Values estimated by a neural network for known or invented materials.

InPd₅Sc₂B₂ [P4/mmm, No. 123]
functional: ML-r2SCAN
unscreened plasma energy of free electrons: 4.1 eV

Sc8P3Te4Se [R-3m]
functional: ML-r2SCAN+rVV10
unscreened plasma energy of free electrons: 3.1 eV

Au₄CaP₂ [R3̄m, No. 166]
functional: ML-r2SCAN
unscreened plasma energy of free electrons: 3.0 eV

NiRe₁₄Ta [Cmmm, No. 65]
functional: ML-r2SCAN
unscreened plasma energy of free electrons: 4.8 eV

SZn5 [P4/mmm]
functional: ML-r2SCAN
unscreened plasma energy of free electrons: 6.9 eV

Ga₂In₅Ag [I4/mmm, No. 139]
functional: ML-r2SCAN
unscreened plasma energy of free electrons: 8.9 eV

Bi₄Mn₄ZrCa [P4/mmm, No. 123]
functional: ML-r2SCAN
unscreened plasma energy of free electrons: 2.1 eV

PdAg₅La₆ [Immm, No. 71]
functional: ML-r2SCAN
unscreened plasma energy of free electrons: 4.1 eV